Estimates from a network trained on simulations for real and hypothetical materials (not calculations)

When Zr$_{2}$Pd/Cd$_{2}$SeTe(001) is calculated with ML-r2SCAN with HSE06 band edges (remark: this method failed a lab check), the E$_{c}$ − E$_{F}$ at the interface is -0.10 eV.
When Se-Ge-S-Sb glass (34 at.% Ge, 14 at.% S and 6 at.% Sb, balance Se) is calculated with ML-r²SCAN (remark: a learned potential made the glass), the DC dielectric constant is 12.9.
We ran ML-HSE06 on KZn₂H₃S₂O₁₀ (C2/m) and found that its optical permittivity ε$_{opt}$ is 2.55.
When Y$_{4}$SnAsSe$_{2}$ (P2/m, #10) is calculated with ML-r²SCAN, the electron-phonon resistivity at 300 K is 24.8 micro-ohm cm.